Learned estimates of DFT results for materials that may not exist

We ran ML-r2SCAN on a learned potential's paths on O migration by the vacancy mechanism in NiHfO3 (R3c) (charge: -2, path: the easiest) and found that its E_mig is 0.9 eV.

When migration of the scandium vacancy in tetragonal Pt₅ZrSc₄ (P4/mmm) (path: the easiest) is calculated with ML-r2SCAN on a learned potential's paths, the E_mig is 1.0 eV.

When migration of the strontium vacancy in monoclinic SrGe₂O₅ (C2/c) (ion charge: 2, path: the easiest) is calculated with ML-r2SCAN on a learned potential's paths, the E_mig is 3.4 eV.

We ran ML-HSE06 on a learned potential's paths on oxygen hopping between interstitial positions in tetragonal ordered Zr₀.₅Hf₀.₅O₂ (I4̄m2) (path: the easiest) and found that its E_mig is 1.1 eV.

When migration of the oxygen vacancy in monoclinic ScYLaAcO₆ (P2₁/c) (ion charge: -2, path: the easiest) is calculated with ML-HSE06 on a learned potential's paths, the E_mig is 0.5 eV.

When migration of the potassium vacancy in orthorhombic AuK₃H₄ (Pmmn) (path: the easiest) is calculated with ML-HSE06 on a learned potential's paths, the E_mig is 0.3 eV.

We ran ML-r2SCAN on a learned potential's paths on migration of the oxygen vacancy in tetragonal PtNd₂O₂ (I4/mmm) (path: the easiest) and found that its E_mig is 1.1 eV.

We ran ML-r2SCAN on a learned potential's paths on oxygen hopping between interstitial positions in monoclinic Al₁₅Cs₈O₁₁ (C2) (path: the easiest) and found that its E_mig is 1.1 eV.

We ran ML-r2SCAN on a learned potential's paths on migration of the antimony vacancy in monoclinic Y₂C₃Sb (Cm) (path: the easiest) and found that its E_mig is 1.2 eV.

When O migration by the vacancy mechanism in Ca5ZnO6 (C2/m) (charge: -2, path: the easiest) is calculated with ML-HSE06 on a learned potential's paths, the E_mig is 1.0 eV.

We ran ML-r2SCAN on a learned potential's paths on migration of the sodium vacancy in rhombohedral TaNaN₂ (R3) (ion charge: 3, path: the easiest) and found that its E_mig is 0.8 eV.

We ran ML-r2SCAN on a learned potential's paths on germanium hopping between interstitial positions in orthorhombic CuGeAsSe (Pmn2₁) (path: the easiest) and found that its E_mig is 0.4 eV.

We ran ML-r2SCAN+rVV10 on a learned potential's paths on Zn migration by the vacancy mechanism in ZnSe (F-43m) (charge: 2, path: the easiest) and found that its E_mig is 1.2 eV.

When migration of the antimony vacancy in tetragonal NiLu₂Sb₂ (I4̄2d) (path: the easiest) is calculated with ML-r2SCAN+rVV10 on a learned potential's paths, the E_mig is 1.9 eV.

We ran ML-r2SCAN on a learned potential's paths on migration of the boron vacancy in orthorhombic Ta₅B₆ (Cmmm) (path: the easiest) and found that its E_mig is 1.5 eV.

When migration of the oxygen vacancy in hexagonal O (P6₃/mmc) (path: the easiest) is calculated with ML-r2SCAN+rVV10 on a learned potential's paths, the E_mig is 0.6 eV.

When migration of the silver vacancy in monoclinic ZnAg₂S₃ (Cc) (ion charge: 1, path: the easiest) is calculated with ML-HSE06 on a learned potential's paths, the E_mig is 0.5 eV.

We ran ML-r2SCAN on a learned potential's paths on migration of the magnesium vacancy in trigonal ordered CaMg₀.₅Zn₀.₅OSe (P3m1) (path: the easiest) and found that its E_mig is 1.2 eV.

When migration of the scandium vacancy in hexagonal Co₂ScC (P6₂22) (path: the easiest) is calculated with ML-r2SCAN on a learned potential's paths, the E_mig is 1.2 eV.

We ran ML-HSE06 on a learned potential's paths on Mg migration by the vacancy mechanism in MgCdTe2 (R3m) (charge: 2, path: the easiest) and found that its E_mig is 0.9 eV.

When Mn migration by the interstitial mechanism in Mn2HTeBr (C2) (charge: 1, path: the easiest) is calculated with ML-HSE06 on a learned potential's paths, the E_mig is 0.8 eV.

When migration of the calcium vacancy in triclinic CaSi₂O₅ (ion charge: 2, path: the easiest) is calculated with ML-HSE06 on a learned potential's paths, the E_mig is 3.2 eV.

We ran ML-r2SCAN+rVV10 on a learned potential's paths on Be migration by the vacancy mechanism in Hg2Be3SeS4 (I-4m2) (charge: 2, path: the easiest) and found that its E_mig is 1.3 eV.

When O migration by the interstitial mechanism in Ca3Ru2O7 (Ccce) (path: the easiest) is calculated with ML-r2SCAN on a learned potential's paths, the E_mig is 1.2 eV.

We ran ML-HSE06 on a learned potential's paths on migration of the oxygen vacancy in orthorhombic SnIn₂MgSO₇ (Pnma) (ion charge: -2, path: the easiest) and found that its E_mig is 0.6 eV.

When migration of the zinc vacancy in orthorhombic Ga₄ZnO₇ (Pmmn) (ion charge: 2, path: the easiest) is calculated with ML-r2SCAN on a learned potential's paths, the E_mig is 1.2 eV.

We ran ML-r2SCAN on a learned potential's paths on aluminum hopping between interstitial positions in cubic Al₃Rh₂Si (Fd3̄m) (path: the easiest) and found that its E_mig is 1.0 eV.

We ran ML-HSE06 on a learned potential's paths on lead hopping between interstitial positions in tetragonal ordered PbZr₀.₅Ti₀.₅O₃ (I4mm) (ion charge: 2, path: the easiest) and found that its E_mig is 0.0 eV.

When migration of the vanadium vacancy in orthorhombic VGaAg₄O₆ (Pmn2₁) (ion charge: 3, path: the easiest) is calculated with ML-r2SCAN on a learned potential's paths, the E_mig is 1.8 eV.

We ran ML-r2SCAN+rVV10 on a learned potential's paths on migration of the cobalt vacancy in orthorhombic CoCu₂SiS₄ (Pmn2₁) (ion charge: 2, path: the easiest) and found that its E_mig is 1.0 eV.

When Mg migration by the vacancy mechanism in Mg2GeO4 (R-3) (charge: 2, path: the easiest) is calculated with ML-HSE06 on a learned potential's paths, the E_mig is 0.8 eV.

When migration of the barium vacancy in tetragonal Al₃Ba₅F (I4/mcm) (ion charge: 2, path: the easiest) is calculated with ML-HSE06 on a learned potential's paths, the E_mig is 0.4 eV.